Estimated by a model fitted to DFT

{"compound": "Fd-3m ZrW2(100) on P21/c Sr2B2O5(001)", "method": "ML-estimated r2SCAN+rVV10", "remark": "this method failed a lab check: work of separation", "ideal work of separation (W_sep) [J/m^2]": 1.6}
{"compound": "Cmcm ScSi(001) on a R-3m B(01-12) substrate", "method": "ML-estimated r2SCAN+rVV10", "remark": "this method failed a lab check: work of separation", "ideal work of separation (W_sep) [J/m^2]": 3}